Machine-learning estimates for possibly hypothetical materials (not first-principles results).

ML-r2SCAN+rVV10 run on elemental bismuth [C2/m], dilute Nb impurity finished: heat of solution with respect to the pure elemental solute = 2.03 eV